Estimates from a network trained on simulations for known or invented materials (not first-principles results)

ML-r²SCAN+U run on Co3TiSr4O12 (I4/mmm, #139) finished: largest spin moment within a sphere = 2.14 μB
ML-r²SCAN run on Bi3Ni2 (R-3c, #167) finished: largest spin moment within a sphere = 0.37 μB
ML-r²SCAN run on Co8Al4Sc18Y3La3 (P321, #150) finished: largest spin moment within a sphere = 1.02 μB
ML-r²SCAN+U run on Cu3Mg2CaSe6O24 (P2_1/c, #14) finished: largest spin moment within a sphere = 0.75 μB
ML-r²SCAN run on NiNa5O2Se (P4/mmm, #123) finished: largest spin moment within a sphere = 0.94 μB
ML-r²SCAN run on NaZr5In2Si2Ir2Pt (I4mm, #107) finished: largest spin moment within a sphere = 0.19 μB
ML-r²SCAN run on Sc6Co11Sn2Ge14Rh3 (P-4m2) finished: largest spin moment within a sphere = 0.60 μB
ML-r²SCAN run on Fe8GaAlAs2 (P-6m2, #187) finished: largest spin moment within a sphere = 2.78 μB
ML-r²SCAN run on Ir2Se (Pnnm, #58) finished: largest spin moment within a sphere = 0.30 μB
ML-r²SCAN run on Hf5CrFe4 (P4/mmm) finished: largest spin moment within a sphere = 2.38 μB
ML-r²SCAN run on In2Cr2Zn5Hf2Y2 (P2, #3) finished: largest spin moment within a sphere = 3.38 μB
ML-r²SCAN run on Rh8Cu3N (P-31m, #162) finished: largest spin moment within a sphere = 0.31 μB
ML-r²SCAN run on NiSe2Al9 (P6/mmm) finished: largest spin moment within a sphere = 0.33 μB
ML-r²SCAN run on Ni5Ga2Ge (I4/mcm) finished: largest spin moment within a sphere = 0.24 μB
ML-r²SCAN+rVV10 run on NpSc3Cs3O8 (R-3m, #166) finished: largest spin moment within a sphere = 2.51 μB
ML-r²SCAN run on InGa3Fe4Ir4 (P-4m2) finished: largest spin moment within a sphere = 3.10 μB
ML-r²SCAN+U run on NiTl2GeO5 (P2_1/m, #11) finished: largest spin moment within a sphere = 1.74 μB
ML-r²SCAN+U run on Li4CrPaO6 (C2) finished: largest spin moment within a sphere = 2.47 μB
ML-r²SCAN+U run on Pu3KRb2O12 (R-3m, #166) finished: largest spin moment within a sphere = 0.96 μB
ML-r²SCAN run on Ni5Hf2Zr4 (P6/mmm, #191) finished: largest spin moment within a sphere = 0.23 μB
ML-r²SCAN run on WMn3Se6 (R3, #146) finished: largest spin moment within a sphere = 4.16 μB
ML-r²SCAN run on V6CeRh5 (P2/m) finished: largest spin moment within a sphere = 1.08 μB
ML-r²SCAN+rVV10 run on VCs2S3 (C2/m, #12) finished: largest spin moment within a sphere = 0.69 μB
ML-r²SCAN run on TaV3Cu2S8 (Pmna, #53) finished: largest spin moment within a sphere = 1.63 μB